Machine-learning estimates for possibly hypothetical materials

ML-DFT-r2SCAN gives a neutral vacant O site in TiO2 (space group Fm-3m, cubic) (under oxygen-rich conditions) a formation enthalpy of 4.37 eV.
ML-DFT-r2SCAN gives a neutral vacant Sn site in TiMnRhSn (space group F-43m, cubic) (under tin-rich conditions) a formation enthalpy of 1.43 eV.
ML-r2SCAN+rVV10 predicts that a neutral S vacancy in NaSr3GaSb2S2 (space group P21/c) (S-rich) has a formation enthalpy of 5.28 eV.
ML-r2SCAN+rVV10 predicts that a neutral vacant S site in MgAuInS2 (space group P3m1, trigonal) (under sulfur-rich conditions) has a formation enthalpy of 2.17 eV.
ML-DFT-r2SCAN gives a neutral O vacancy in Y3O3(OH)Se (space group R-3m) (O-rich) a formation enthalpy of 5.85 eV.
ML-DFT-r2SCAN gives a neutral vacant S site in TlGeS2 (space group Pnma, orthorhombic) (under sulfur-rich conditions) a formation enthalpy of 1.45 eV.
ML-DFT-r2SCAN predicts that a neutral vacant Pd site in Pd6B5 (space group P2_1/m, monoclinic) (under palladium-rich conditions) has a formation enthalpy of 1.72 eV.
ML-r2SCAN+rVV10 gives a neutral vacant Sr site in SrCaMgSbP (space group Cmc2_1, orthorhombic) (under strontium-rich conditions) a formation enthalpy of 4.54 eV.
ML-r2SCAN+rVV10 predicts that a neutral Se vacancy in Ag7SbSe6 (space group R3) (Se-rich) has a formation enthalpy of 0.82 eV.
ML-DFT-r2SCAN predicts that a neutral vacant Mg site in Mg2NiPt9 (space group P4/mmm, tetragonal) (under magnesium-rich conditions) has a formation enthalpy of 3.15 eV.
ML-r2SCAN+rVV10 predicts that a neutral vacant Sb site in RbSbTe2 (space group C2/c, monoclinic) (under antimony-rich conditions) has a formation enthalpy of 1.63 eV.
ML-r2SCAN+rVV10 predicts that a neutral vacant C site in Ca5HfC4 (space group F222, orthorhombic) (under carbon-rich conditions) has a formation enthalpy of 0.78 eV.
ML-DFT-r2SCAN gives a neutral vacant P site in Ca5GeP2 (space group Cmce, orthorhombic) (under phosphorus-rich conditions) a formation enthalpy of 3.80 eV.
ML-r2SCAN+rVV10 gives a neutral vacant H site in K3Ca3Ti2SiH3O12 (space group P-1, triclinic) (under hydrogen-rich conditions) a formation enthalpy of 2.48 eV.
ML-DFT-r2SCAN gives a neutral vacant Gd site in Gd2In3Sn3 (space group Pmmm, orthorhombic) (under gadolinium-rich conditions) a formation enthalpy of 2.08 eV.
ML-DFT-r2SCAN gives a neutral vacant Ni site in Ho3NiGe2 (space group Pnma, orthorhombic) (under nickel-rich conditions) a formation enthalpy of 1.09 eV.